Estimates for ideal, clean interfaces

ML-predicted r2SCAN+rVV10 run on MgAg(100)/Ba3P14(010) interface (remark: this method failed a lab check: work of separation) finished: work of interfacial separation = 0.72 J m⁻²